Properties predicted by machine learning for known or invented materials (not simulated directly):

We ran ML-r2SCANh on LiZr2N3 (Immm) and found that its static dielectric constant ε$_{0}$ is 75.